In place of calculations or measurements, all entries below give a machine-learned model's estimate of what the named method would yield. Some random noise has been added.

For the work of separation (relaxed, with the impurity staying on whichever surface gives the lower energy) for a film of Al(001) on rutile-type TiO2(110) with 13.6 atoms of Cr per square nanometre at the interface (remark: this method failed a lab check: a work of adhesion's change between two substrates), the surrogate r2SCAN+rVV10 value is about 2.2 J/m².
Method: surrogate r2SCAN+rVV10; property: relaxed work of separation; structure: the NiAl(110)-on-LaAlO3(10-10) (rhombohedral perovskite structure) interface carrying 2.9 N atoms per square nanometre (remark: this method failed a lab check: a work of adhesion's change between two substrates); value: 1.06 J/m2.
For W(110) on TiC(001) (rock salt structure) with 1.3e15 atoms/cm² of O between them (remark: this method has passed no lab check, and failed one on pairs that react), surrogate r2SCAN+rVV10 gives the relaxed adhesion energy (work per area to split the interface, minimized over which surface keeps the impurity) as 0.30 J/m².
For the relaxed adhesion energy (work per area to split the interface, minimized over which surface keeps the impurity) of the Sn(100)-on-LiNbO3(11-20) (lithium niobate structure) interface carrying an amount of B equivalent to 0.83 ML (remark: not checked against measurements), surrogate r2SCAN yields 0.6 J/m².
